| Crystal | Symmetry | Functional | Maximum plasma frequency [eV] |
|---|---|---|---|
| Sr19Ca3Ni2Au6 | P4/mbm | ML-DFT (r2SCAN) | 1.82 |
| LaFe4Cu | P-6m2 | ML-DFT (r2SCAN) | 3.83 |